Task: estimate the ML-HSE result for SrLaCuSe₃ (P2₁/m, monoclinic).
Answer: estimated band gap 1.54 eV

Task: estimate the ML-HSE result for Hf₃Zr₃Ti₁₂O (Pmn2₁, orthorhombic).
Answer: estimated band gap 0.00 eV